Surrogate-model predictions

[surrogate HSE06 hybrid DFT] monoclinic hafnium oxide (space group P2_1/c, monoclinic), defect pair of B at the Hf position and F at the O position: binding energy (positive if they attract) (B_Hf(0) + F_O(+1) → B_Hf–F_O(+1)) = 0.58 eV